# Machine-learning estimates

When the Nb5Te4(110)/Mg2PN3(100) interface is calculated with ML-r2SCAN+rVV10 (remark: this method failed a lab check), the separation work is 0.62 J/m².

When the ruthenium diboride (100)/molybdenum diselenide (0001) interface is calculated with ML-r2SCAN+rVV10 (remark: this method failed a lab check), the separation work is 0.71 J/m².

When Cmce BaB2Se6(001) on P-4m2 AlGaAs2(001) [zincblende (100)] is calculated with ML-r2SCAN+rVV10 (remark: this method failed a lab check), the separation work is 0.34 J/m².

We ran ML-r2SCAN+rVV10 on the sodium bromide (100)/TaIr3(100) interface (remark: this method failed a lab check) and found that its separation work is 1.01 J/m².